ML-r2SCAN gives Pt2RuGa4 in P4/mmm, No. 123 an estimated energy gap of 0.00 eV.

ML-r2SCAN predicts that SrCuAu4Pd2 in R-3m has an estimated energy gap of 0.00 eV.

ML-r2SCAN gives RuPt2 in P-3m1 an estimated energy gap of 0.00 eV.

ML-r2SCAN predicts that MgNi2Au in P4/mmm, No. 123 has an estimated energy gap of 0.00 eV.

ML-r²SCAN+rVV10 gives C16H16ClF3O2 in P21, No. 4 an estimated energy gap of 3.90 eV.

ML-r2SCAN predicts that Cu3Ir12Pd3W in P4/mmm has an estimated energy gap of 0.00 eV.

ML-r2SCAN predicts that Sc2Ti6Si11 in P-1, No. 2 has an estimated energy gap of 0.00 eV.

ML-PBEsol gives CaGaN in P4/nmm, No. 129 an estimated energy gap of 0.00 eV.